# Properties predicted by machine learning

| Formula | Space group | Case | Theory | Remark | Defect formation energy at the valence band maximum (q = +1) [eV] |
|---|---|---|---|---|---|
| CaAlF5 (calcium pentafluoroaluminate) | C2/c | Si-for-Al substitution (Si_Al), optimal growth conditions for forming the defect | ML-r2SCAN with HSE06 band edges | further charges may be stable | -4.9 |